ML-DFT (r2SCAN) predicts that Ca₂Zr₄MnO₁₂ (space group #4) has an effective hole mass of 9.1 mₑ.
ML-hybrid DFT (HSE06) predicts that the Sn_Ge defect in ZnGeO₃ (zinc metagermanate) (space group #152) (remark: further charges may be stable) has a trap level Et − Ev (0/-) of 4.47 eV.
ML-DFT (r2SCAN) gives BaSc₂Si₃O₁₀ (space group #11) a high-frequency relative permittivity of 3.24.
ML-DFT (r2SCAN) gives Ba4Sr8Nb6O27 (space group P4/mmm) a bulk modulus B of 117 GPa.
ML-r²SCAN+rVV10 predicts that monolayer SnSe2 on VS2 has an ideal work of separation (unrelaxed) of 0.26 J m-2.
ML-r²SCAN+rVV10 predicts that AgIn₃P₂S₂ (space group #115) has an E_f of -0.45 eV/atom.
ML-DFT (r2SCAN) predicts that amorphous tantalum barium niobium oxide (Ta₀.₄Ba₀.₃₄Nb₀.₂₆O₁.₉₉) (remark: a learned potential made the glass) has a static relative permittivity of 15.5.
ML-r²SCAN+rVV10 gives amorphous Zn53In34Sb13 oxide (remark: a learned potential made the glass) a formation energy E_f of -1.67 eV/atom.
ML-DFT (r2SCAN) gives La₂Pt₈As (space group #38) an E_f of -0.91 eV/atom.
ML-HSE06 + spin-orbit coupling gives the junction between Hg₀.₃₁₂₅Cd₀.₃₁₂₅Mg₀.₃₇₅Se and In₀.₄₃₇₅Al₀.₄₃₇₅Ga₀.₁₂₅As₀.₃₁₂₅P₀.₆₈₇₅, (001) orientation, at the in-plane lattice constant of InP (remark: this method failed a lab check) a conduction band offset ΔEc (positive if lower in the first layer) of 0.80 eV.
ML-hybrid DFT (HSE06) predicts that Ti3Ga2Pd2Sb4 (space group Pm) has a predicted band gap Eg of 0.00 eV.
ML-r²SCAN, without spin-orbit coupling, over all directions predicts that InPr₂AlO₆ (space group #15) has an electron band mass of 0.49 mₑ.
ML-DFT (r2SCAN) predicts that the (331) surface of Sc3Mn3Co4Pt2 (space group Fm-3m) has a surface energy σ of 2.00 J m-2.
ML-DFT (r2SCAN) gives a-SiO₂/a-HfO₂ (Sn oxide layer, 3.6×10¹⁴ cations cm⁻²) (remark: a learned potential made the glass; this method failed a lab check; the HfO2 is largely crystalline) a shift in threshold voltage of -0.016 V.
ML-r²SCAN+rVV10 with HSE06 band edges gives Zn(0001) in contact with corundum-structured In₂O₃(0001) a Schottky barrier to the conduction band of -0.38 eV.
ML-DFT (r2SCAN) predicts that Ag₂GaAlSe₄(101) surface (space group #82) has a surface energy σ of 0.38 J m-2.
an ML model of a learned potential gives amorphous SiMgTiON (23.6 at.% Si, 15.6 at.% Mg, 3 at.% Ti, 35.8 at.% O and 22 at.% N) a density ρ of 2.82 g/cc.
ML-DFT (r2SCAN) gives Sc₃O₄(010) surface (space group #63) a WF of 3.10 eV.
ML-HSE06 + spin-orbit coupling gives the junction between AlSb₀.₈₇₅As₀.₁₂₅ and In₀.₃₇₅Ga₀.₆₂₅As₀.₅Sb₀.₅, (110) orientation, at the in-plane lattice constant of GaAs₀.₃₁₂₅Sb₀.₆₈₇₅ (remark: this method failed a lab check) a valence band offset ΔEv (positive if lower in the second layer) of -0.18 eV.
ML-DFT (r2SCAN) predicts that the interface between crystalline Ni₃Ir and ZrO₂ (remark: a learned potential made the glass; this method failed a lab check) has an effective work function of the metal on the dielectric of 4.67 eV.
ML-DFT (r2SCAN) gives Ca₃La₇Co₄AgN₄ (space group #139) a bulk modulus B of 70 GPa.
ML-r²SCAN+rVV10 predicts that LaCu₃Bi₂RuO₉ (space group #164) has a predicted band gap Eg of 0.00 eV.
ML-r²SCAN and r²SCAN+rVV10 predicts that Bi₂Te₃ (dibismuth tritelluride) (space group #12) has an ε(0) of 63.0.
ML-hybrid DFT (HSE06) predicts that S vacancy in Si3S4 (space group P212121) (remark: further charges may be stable) has a trap level Et − Ev (0/-) of 2.37 eV.